Approximate values: calculated results with some random noise added.

Checked the approximate r²SCAN+rVV10 with HSE06 band edges VBM of In2Se3-up relative to ZrNI for monolayer ZrNI stacked on monolayer In2Se3-up (remark: unreliable, as it has next to no gap; this method failed a lab check: barrier for holes) and got about -0.89 eV.
The VBM of TeO2 relative to In2Se3-oct for monolayer In2Se3-oct stacked on monolayer TeO2 (remark: this method failed a lab check: barrier for holes), according to approximate r²SCAN+rVV10 with HSE06 band edges, is 0.26 eV.
For antimonene on HfS2 (remark: unreliable, as it has next to no gap; this method failed a lab check: barrier for holes), we find the approximate r²SCAN+rVV10 with HSE06 band edges VBM of HfS2 relative to antimonene to be about -1.4 eV.
If you need the VBM of PbFI relative to LaOCl for monolayer LaOCl stacked on monolayer PbFI (remark: this method failed a lab check: barrier for holes), approximate r²SCAN+rVV10 with HSE06 band edges gives about 1.14 eV.
The entry for Mo0.25W0.75S2 on MoTe2 (remark: this method failed a lab check: barrier for holes) records the approximate r²SCAN+rVV10 with HSE06 band edges VBM of MoTe2 relative to Mo0.25W0.75S2 as about 0.8 eV.
